Approximate values from a learned model (not simulated directly)

Calculations on amorphous silver-germanium-tellurium-selenium (9 at.% Ag, 22 at.% Ge, 15 at.% Te and 54 at.% Se) with ML-r2SCAN+rVV10 (remark: a learned potential made the glass) yield a formation energy per atom of -0.09 eV atom⁻¹.